Approximate values from a learned model for known or invented materials (not simulated directly):

[ML-G0W0 with spin-orbit coupling] AlBiO6Te (space group Pna2_1): estimated Eg = 4.30 eV
[ML-HSE06 with spin–orbit coupling] junction between InGaAs (43.75% In) and In0.625Al0.375As0.8125Sb0.1875, coherently strained to (001)-oriented InP (remark: this method failed a lab check): VBO (In0.4375Ga0.5625As relative to In0.625Al0.375As0.8125Sb0.1875) = -0.11 eV
[ML-r²SCAN with HSE06 band edges] AcAs2KLi2 (space group P-3m1), Ac_Li, under the most favorable growth conditions for the defect (remark: further charges may be stable): formation energy ΔEf with the Fermi level at the center of the bandgap = 1.27 eV
[ML-r2SCAN meta-GGA] Ga2Sn (space group Pnma): formation enthalpy = 0.15 eV atom⁻¹